| Compound | Space group | Functional | Bulk modulus [GPa] |
|---|---|---|---|
| CeV4CN3 | C2/m | ML-r2SCAN | 210 |
| MoCoZn2O6 | C2/c, No. 15 | ML-r2SCAN+U | 151 |
| CsFe2P6O18 | C2/m | ML-r2SCAN+U | 45 |
| NiCoLi4S4 | P1, No. 1 | ML-r2SCAN | 47 |
| Rh8Ga3Zn21Mg6 | P2, No. 3 | ML-r2SCAN | 115 |
| Ru2SnIn2 | I4/mmm | ML-r2SCAN+rVV10 | 146 |
| AlAgGe2As4 | I-4, No. 82 | ML-r2SCAN | 69 |
| SnGeB2PbF14 | Fm-3m, No. 225 | ML-r2SCAN | 44 |
| Mo3Se4 | P4/m | ML-r2SCAN+rVV10 | 46 |
| ZrHfSc4 | C2/c, No. 15 | ML-r2SCAN | 68 |
| Y2Ge3CuGa4 | P-4m2, No. 115 | ML-r2SCAN | 84 |
| Y2MnCo2NiO9 | P-3, No. 147 | ML-r2SCAN+rVV10 | 208 |
| RuIr9ZnMn | P4/mmm, No. 123 | ML-PBEsol | 327 |
| PdPtLa2P2 | P-6m2, No. 187 | ML-r2SCAN | 115 |
| Th2KTe2Se | P-3m1, No. 164 | ML-r2SCAN+rVV10 | 49 |
| Ti4Fe3Mn2 | I4/mmm | ML-r2SCAN | 132 |
| GeNb4Ru5 | P4/mmm, No. 123 | ML-r2SCAN | 239 |
| InHf2Sb3 | P-4m2, No. 115 | ML-r2SCAN | 93 |
| Pt6In11NbTa2 | Cm, No. 8 | ML-r2SCAN | 120 |
| Os7Sc12B16 | P-6m2, No. 187 | ML-r2SCAN | 191 |
| TiCaSrSnO6 | P2/c, No. 13 | ML-r2SCAN | 175 |
| LaSc7 | Immm | ML-r2SCAN | 49 |
| AuTa7N2 | P4/mmm, No. 123 | ML-r2SCAN | 253 |
| C13H14O3S2 | P21 | ML-r2SCAN+rVV10 | 11 |